Predictions of a model fitted to DFT for possibly hypothetical materials.

ML-DFT-HSE06 predicts that BaPdN2O8 in C2/m has an ε∞ of 3.29.
ML-r2SCAN+rVV10 gives amorphous In77As23 oxide (remark: a learned potential made the glass) a gravimetric density of 6.33 g/cc.
ML-DFT-r2SCAN predicts that Mg6Zn6GaAs9 in Pc (at 300 K) has a lattice thermal conductivity without isotope scattering of 1.40 W/(m·K).
ML-HSE06 + spin-orbit coupling gives the In0.1875Ga0.8125As0.5P0.5–Ga0.75Al0.25As heterointerface on AlAs(001) (remark: this method failed a lab check) an Ev(In0.1875Ga0.8125As0.5P0.5) - Ev(Al0.25Ga0.75As) of -0.04 eV.
ML-DFT-r2SCAN predicts that a (100)-oriented AuRh2 surface in P4/nmm has an electron work function of 4.80 eV.
an ML model of a dielectric-dependent hybrid + spin-orbit coupling predicts that PbTiO3/KSbO3 on AgNbO3(001) (remark: this method failed a lab check) has an Ec(KSbO3) - Ec(PbTiO3) of -2.42 eV.
ML-DFT-r2SCAN gives ZnSe(110) covered by YSi an interfacial energy per unit area (γ_int) of -1.26 J/m2.
ML-DFT-r2SCAN predicts that AgCuCa3 in P21/m has an estimated bandgap of 0.00 eV.
ML-DFT-r2SCAN predicts that a (101)-oriented BaPd2Se2O6Cl2 surface in P21 (from the bulk band edges) has an ionisation energy of 6.16 eV.
ML-DFT-r2SCAN predicts that AuLa2B10 in Pbam has a plasma energy of 3.39 eV.
ML-DFT-r2SCAN predicts that LaSiP in Cmcm has an estimated bandgap of 0.00 eV.
ML-r2SCAN+rVV10 with HSE06 band edges gives cubic KCl(100)/cubic Ge(111) an Ev(KCl) - Ev(Ge) of -3.81 eV.
ML-DFT-r2SCAN gives the neutral point defect V_{Sc} in Mn3ScSi in C2/m (Sc-rich) a ΔEf of 3.12 eV.
ML-DFT-r2SCAN gives Pd14Ir7Al6Ta3 in I4mm an enthalpy of formation of -0.66 eV/atom.
ML-DFT-r2SCAN predicts that W5AuBi in Pm has an estimated bandgap of 0.00 eV.
ML-DFT-r2SCAN predicts that Al2NaAs2 in R-3m has an enthalpy of formation of -0.54 eV/atom.